Machine-learning estimates, not calculations

ML-HSE06 run on α-quartz SiO2 (space group P3221), Hf occupying one Si site with As substituting for O as its nearest neighbour finished: complex binding energy for total charge +3 = 2.43 eV
ML-HSE06 run on 4H-SiC, As substituting for Si next to S on the C sublattice finished: binding energy of the complex formed via As_Si(+1) + S_C(0) → As_Si–S_C(+1) = 1.05 eV
estimated HSE06 run on monoclinic ZrO2, extra Ni atom between lattice sites paired with substitutional F on the O site at nearest-neighbour distance finished: energy released by the reaction F_O(+1) + Ni_i(-1) → F_O–Ni_i(0) = 0.47 eV
surrogate HSE06 run on α-Al2O3 (space group R-3c), 1NN complex of Se substituting for O with one Mn atom in an interstitial position (remark: shallow levels aren't counted) finished: +1/0 charge-state transition energy above the VBM = 5.46 eV
ML-HSE06 run on monoclinic HfO2, O on Hf's site next to interstitial Na finished: binding energy of the +1 complex = 1.05 eV
surrogate HSE06 run on cubic GaAs, nearest-neighbor pair of Mn substituting for Ga and substitutional In on the Ga sublattice (remark: shallow levels aren't counted) finished: transition level for 0/-1 relative to the VBM = 0.39 eV